NaBi2 (Cmmm); ML-r2SCAN+rVV10; modulus of elasticity in shear: 10.3 GPa
hexagonal Nb2VGaB8 (P6/mmm); ML-r2SCAN meta-GGA; modulus of elasticity in shear: 148 GPa
HfZrGa2 (Amm2); ML-r2SCAN meta-GGA; formation energy per atom: -0.67 eV atom⁻¹
amorphous SiO2/HfO2 with a mixed-oxide dipole layer (50% La, 50% Ti); ML-r2SCAN meta-GGA (remark: a learned potential made the glass; this method failed a lab check; the HfO2 is largely crystalline); ΔVt: -0.355 V
CsAlBi2 (I-42d), (100) surface; ML-r2SCAN meta-GGA; ionization potential (IP): 3.47 eV
monoclinic FeOsSi2(10-2) surface (P21); ML-r2SCAN meta-GGA; work function: 4.88 eV
a-NbSiSe (atomic ratio Nb:Si:Se = 35:28:37); ML-r2SCAN+rVV10 (remark: a learned potential made the glass); formation energy E_f: -0.50 eV atom⁻¹
tetragonal K2SrGeTe4 (I-42m); ML-HSE06 hybrid DFT; formation energy per atom: -1.01 eV atom⁻¹
ZnSTe (6.25% Te)/MgS heterostructure on a (110) GaP substrate; ML-HSE06 + spin-orbit coupling (remark: this method failed a lab check); conduction band offset Ec(MgS) − Ec(ZnS0.9375Te0.0625): 0.37 eV
monoclinic yttrium pentaphosphide (P21/m), H_{i}; ML-HSE06 hybrid DFT (remark: further charges may be stable); trap level Et − Ev (0/+): 0.67 eV
rhombohedral Mg2Ni3Zn (R-3m); ML-r2SCAN meta-GGA; formation energy per atom: -0.21 eV atom⁻¹
Eu on ZnSe(001); ML-r2SCAN meta-GGA; interface energy E_int: -4.55 J/m2
monoclinic Cs2TlVS4 (P21/m); ML-r2SCAN+rVV10 (remark: without LO-TO splitting); maximum zone-center phonon frequency (no LO-TO splitting): 498 1/cm
monoclinic Cu3MnInSnO6 (C2); ML-HSE06 hybrid DFT; clamped-ion dielectric permittivity ε(∞): 4.53
tetragonal ScPtAg2 (I4/mmm); ML-r2SCAN meta-GGA; formation energy per atom: -0.56 eV atom⁻¹
cubic Zr4Sc4TeAs3P4 (I-43m); ML-r2SCAN+D4; formation energy per atom: -1.50 eV atom⁻¹
Ca in the Cu matrix (T = 650 K); ML-r2SCAN meta-GGA; grain boundary segregation free energy: -1.36 eV
monoclinic Gd2Cu2Nb3O(10-3) surface (P21/m); ML-r2SCAN meta-GGA; work function: 3.57 eV
tetragonal ordered In0.75Ga0.25P (I-42m), V_{Ga}; ML-HSE06 hybrid DFT (remark: further charges may be stable); trap level Et − Ev (0/+): 1.25 eV
orthorhombic NaBiSI2 (Cmcm); ML-r2SCAN+rVV10; modulus of elasticity in shear: 12.0 GPa
W2C(010) [Pbcn]/Ir(111) [Fm-3m]; ML-r2SCAN+rVV10 (remark: this method failed a lab check); work of interfacial separation: 5.48 J/m2
BaMoO4(112) [I41/a]/CuGaS2(101) [I-42d]; ML-r2SCAN+rVV10 with HSE06 band edges; valence band offset Ev(BaMoO4) − Ev(CuGaS2): -3.39 eV
Zr7MoC8 (Fm-3m), (100) surface; ML-RPBE; energy of nitrogen adsorption with the revised Perdew–Burke–Ernzerhof (RPBE) functional: -0.27 eV
trigonal Cu2CoCrO4 (P-3m1); ML-r2SCAN meta-GGA (remark: without LO-TO splitting); maximum zone-center phonon frequency (no LO-TO splitting): 739 1/cm
P6/mmm NbB2(11-20) on Fm-3m K2Se(111); ML-r2SCAN+rVV10 with HSE06 band edges (remark: this method failed a lab check); n-type barrier height: 0.57 eV
orthorhombic SrSmInS4 (Pnma); ML-r2SCAN meta-GGA; electronic contribution to the dielectric constant from r2SCAN: 5.36
hexagonal Ra2Ca5Pr4Si3O19 (P63); ML-HSE06 hybrid DFT (remark: 4f levels left out); predicted band gap: 5.66 eV
monoclinic AlNaMnAs2O6 (P21/c), neutral V_{O}, O-rich; ML-r2SCAN+U; formation energy E_f: 3.91 eV
a-SbS (atomic ratio Sb:S = 56:44); ML-r2SCAN+rVV10 (remark: a learned potential made the glass); Young's modulus E: 23.6 GPa
monoclinic NaNbTiO5(100) surface (P21/c); ML-r2SCAN+rVV10; ionization potential (IP): 7.03 eV
interface between Tl(0001) and BaSO4(001); ML-r2SCAN+rVV10 with HSE06 band edges; n-type barrier height: 3.57 eV
monoclinic Sr3ZrV2O9 (C2); ML-r2SCAN+U; valence-band hole effective mass: 4.3 m0